Surrogate-model predictions for materials that may not exist:

Ge0.875Sn0.125/Hg0.125Zn0.25Cd0.3125Mg0.3125Se heterojunction, pseudomorphic on Ge(110) | ML-HSE06 with spin–orbit coupling (remark: this method failed a lab check) | valence-band edge of the first layer above that of the second layer: 1.65 eV
CsBa2BiO5 (Immm, #71) | ML-r²SCAN | high-frequency dielectric constant ε∞ (r2SCAN): 4.03
B14H13N5O5 (P-1, #2) | ML-r2SCAN+rVV10 | effective mass of holes: 8.5 m₀
a-Ti14.6Hf9.2Si6.5Y3.7O66 | ML-r2SCAN+rVV10 (remark: a learned potential made the glass) | per-atom formation energy: -3.41 eV atom⁻¹
amorphous Nd0.8Ti0.2O1.6 gate dielectric on ML WS2 | ML-r2SCAN with hybrid band edges (remark: a learned potential made the glass; this method failed a lab check; 4f levels left out) | electron barrier height: 3.09 eV
amorphous germanium-silicon-selenium (11 at.% Ge, 33 at.% Si and 56 at.% Se) | ML-r2SCAN+rVV10 (remark: a learned potential made the glass) | per-atom formation energy: -0.27 eV atom⁻¹
a-Ta10.2Zr9.5Y7.8Sc6.5O66 | ML-r2SCAN+rVV10 (remark: a learned potential made the glass) | E-modulus: 121 GPa
TiAlN2 (001) [P4/mmm] [rock salt (100)]/Rh2S3 (100) [Pbcn] interface | ML-r2SCAN+rVV10 with HSE06 band edges (remark: this method failed a lab check) | n-type barrier height: 0.47 eV
BaGe2O3 (C2/c, #15), interstitial oxygen, growth conditions giving the lowest defect formation energy | ML-r2SCAN with HSE06 band edges (remark: further charges may be stable) | E_form (EF at midgap): 0.90 eV
I in Mo at 700 K | ML-r²SCAN | Gibbs energy of GB segregation: -1.72 eV
La3Hf4ZrCu8 (P2/c, #13) | ML-r2SCAN+rVV10 | predicted bandgap: 0.00 eV
amorphous zinc-tantalum-tin-selenium (38 at.% Zn, 13 at.% Ta, 5 at.% Sn and 44 at.% Se) | ML-r²SCAN (remark: a learned potential made the glass) | dielectric constant κ (static): 15.7